# Neural-network predictions for materials that may not exist

Zr3O4 (space group Cmmm, #65); ML-r2SCAN; heat of formation: -3.09 eV per atom